# Learned estimates of DFT results for materials that may not exist (not first-principles results)

When K$_{3}$P$_{4}$Sn [Pnma] is calculated with ML-r2SCAN + SOC, the SOC-induced conduction-band spin splitting is 0 meV. We ran ML-r²SCAN on Au$_{2}$LaO$_{16}$S$_{4}$ [C2/m] (at T = 300 K) and found that its cutoff frequency for 50% of the phonon heat transport is 43 cm-1. We ran ML-r²SCAN on Hf$_{3}$In$_{2}$Zr$_{2}$ [C2/m] and found that its 11 component of the elastic stiffness tensor in Voigt notation is 154 GPa. We ran ML-r²SCAN on N$_{2}$NbZr [P4/mmm] and found that its v$_{t}$ is 4.5 km/s. We ran ML-r²SCAN on AgCa$_{16}$Mg$_{32}$Sr$_{7}$ [Cm] and found that its ρ$_{calc}$ is 2.0 g/cm3. We ran ML-r2SCAN+rVV10 and r2SCAN on barium zirconium sulfide [Pnma] and found that its infrared intensity sum is 5964 km/mol. We ran ML-r²SCAN on FeRuInSi [F-43m] and found that its Curie–Weiss temperature is -431 K. When Ag$_{5}$Hg$_{3}$In$_{5}$S$_{6}$Te$_{9}$Zn$_{2}$ [P1] is calculated with ML-r²SCAN, the ρ$_{calc}$ is 6.0 g/cm3. When Mg2PtGeO6 [P21/c] is calculated with ML-r2SCAN+U, the max. phonon frequency is 774 cm-1. When Ba$_{2}$P$_{2}$SbV [P-6m2] is calculated with ML-r2SCAN+rVV10, the inverse volume compressibility is 48 GPa. When Al$_{3}$C$_{2}$GeSn$_{3}$Zn [Cmcm] is calculated with ML-r²SCAN, the solar absorptance at zero transmittance is 42 %. When SnTiZn [Cmmm] is calculated with ML-r²SCAN, the absorption cross section per particle volume (C$_{abs}$/V) for a small sphere immersed in water, 700 to 1350 nm is 5.1 μm²/μm³. When Ba$_{2}$Pd$_{7}$Zn$_{12}$ [P-6] is calculated with ML-r²SCAN, the interconnect figure of merit ρλ is 18 ×10⁻¹⁶ Ω m². We ran ML-r²SCAN on Ba2Pd2Al3 [C2/m] and found that its solar absorptance at zero transmittance is 44 %. When Ac$_{2}$Ag$_{5}$Y [Immm] is calculated with ML-r²SCAN, the spectral reflectance R(λ) at 633 nm is 64 %. When Ag$_{2}$Cl$_{6}$InMo [Fm-3m] is calculated with ML-r2SCAN+U+rVV10, the splitting between the top valence band and the next same-spin band is 0.09 eV. We ran ML-r²SCAN on La$_{6}$Mg$_{3}$Pd$_{12}$Sc$_{5}$Zn$_{10}$ [R-3m] and found that its Im ε$_{inter}$ at ħω = 3 eV is 9. We ran ML-r2SCANh on Ca16Ti7GaO31F [P4mm] and found that its ρ$_{calc}$ is 3.8 g/cm3. We ran ML-r2SCAN with HSE06 band edges on a carbon-for-sulfur substitution in AlMgS$_{2}$ [R-3m] (at the chemical potential limit most favorable to the defect) (remark: further charges may be stable) and found that its defect formation energy of the +1 charge state for E$_{F}$ at the valence band edge is 2.6 eV. We ran ML-r²SCAN on BaMg$_{2}$PSi [I4mm] and found that its ε$_{2}$ at 633 nm is 11. We ran ML-r2SCAN+rVV10 on Zn(C$_{4}$H$_{6}$N$_{2}$)(HPS$_{3}$) [P2$_{1}$/c] and found that its cohesive energy is 4.2 eV/atom. When GaIn$_{2}$Ir$_{2}$ZnZr$_{3}$ [Pmmn] is calculated with ML-r²SCAN, the Poisson ratio (ν) is 0.31. When B$_{4}$CoFe [Pmc2$_{1}$] is calculated with ML-r2SCAN+D4, the DOS at the Fermi level is 0.23 per eV per atom. We ran ML-r²SCAN on FrO$_{3}$Sb [P1] and found that its cohesive energy is 4.0 eV/atom. We ran ML-r2SCAN+rVV10 on AcBrClH [Cm] (at T = 300 K) and found that its four-phonon scattering as a percentage of all scattering of heat-carrying phonons is 9. When Sr2AuGeP [C2/m] is calculated with ML-r2SCAN+rVV10, the Im ε$_{inter}$ at ħω = 2 eV is 10. When Al$_{5}$Mn$_{3}$Tm$_{2}$ [Ibam] is calculated with ML-r²SCAN, the total DOS at the Fermi energy calculated with SOC is 0.49 per eV per atom. When B12H18N2Zn [P-1] is calculated with ML-r2SCAN+rVV10, the density of states effective mass for electrons is 5 m_0. When the Si-terminated CoSi (111) (FeSi type)/Rh (001) interface is calculated with ML-r2SCAN+rVV10, the interfacial separation is 1.2 Å. When Fm-3m ScS(100) on P-3m1 HfS2(0001) is calculated with ML-r2SCAN+rVV10, the shortest nearest-neighbour distance across the interface is 2.7 Å. We ran ML-r2SCAN+rVV10 with HSE06 band edges on the Ca$_{4}$Sb$_{2}$O (001)/hexagonal CdS (10-10) heterojunction and found that its electron barrier from the substrate into the film is 0.8 eV. When SrSiZn6 [P4/mmm] is calculated with ML-r²SCAN, the worst-axis resistivity scaling figure of merit ρ$_{0}$ × λ is 25 ×10⁻¹⁶ Ω m².